# Estimates from a network trained on simulations for known or invented materials (not first-principles results)

We ran ML-r2SCAN+U and HSE06 on As1 K1 Ni1 O4 (space group Pna2_1, orthorhombic) and found that its max. longitudinal piezo voltage constant g is 82 mV m/N. We ran ML-DFT (r2SCAN) on Ca1 Cd1 O1 S1 (space group P6_3mc, hexagonal) and found that its max. longitudinal piezo voltage constant g is 142 mV m/N. When thallium(I) arsenate (space group P6_3, hexagonal) is calculated with ML-DFT (r2SCAN), the max. longitudinal piezo voltage constant g is 129 mV m/N. We ran ML-r2SCAN+rVV10 and HSE06 on Ga4 Mg1 Mn1 Se8 (space group P-4, tetragonal) and found that its max. longitudinal piezo voltage constant g is 27 mV m/N.